Surrogate-model predictions

| compound | system | theory | result |
|---|---|---|---|
| HfO2 | Pd_int [+2], monoclinic | ML-estimated HSE06 | activation energy for migration 3.75 eV |
| 3C-SiC | -2 state of substitutional Bi on the Si sublattice diffusing with a Si vacancy | ML-predicted HSE06 | migration enthalpy 3.81 eV |
| litharge-type SnO | Fe in interstitial configuration, q = 0 | surrogate r2SCAN | migration energy 0.71 eV |